Surrogate-model predictions

compound & symmetry & system & method & remark & result \\
\hline
HfO₂ & Pca2₁ & Te–Si complex (Te_O–Si_Hf) & ML-HSE06 & shallow levels aren't counted & charge-state transition level (4+/6+) referenced to the VBM 0.88 eV \\
α-Al₂O₃ & - & Li–Ga complex (Li_Al–Ga_Al) & ML-HSE06 & shallow levels aren't counted & charge-state transition level (0/+) referenced to the VBM 0.76 eV \\
wurtzite GaN & P6₃mc & Cu–vacancy complex (Cuᵢ–V_Ga) & estimated HSE06 & shallow levels aren't counted & charge-state transition level (+/2+) referenced to the VBM 0.03 eV \\
diamond cubic Si & - & complex formed by interstitial vanadium and substitutional Ag & estimated HSE06 & shallow levels aren't counted & charge-state transition level (+/2+) referenced to the VBM 0.13 eV \\
beta-Si₃N₄ & P6₃/m & Na–Ge complex (Naᵢ–Ge_Si) & surrogate HSE06 & shallow levels aren't counted & charge-state transition level (−/+) referenced to the VBM 3.79 eV \\
BN & F-43m & Sn–O complex (Sn_B–O_N) & surrogate HSE06 & shallow levels aren't counted & charge-state transition level (+/2+) referenced to the VBM 3.1 eV \\
wurtzite AlN & - & In–Ge complex (In_Al–Ge_Al) & estimated HSE06 & shallow levels aren't counted & charge-state transition level (−/+) referenced to the VBM 4.68 eV \\
4H-SiC & P63mc & Cl on C's site next to Ga on C's site & ML-estimated HSE06 & shallow levels aren't counted & charge-state transition level (2+/3+) referenced to the VBM 0.08 eV \\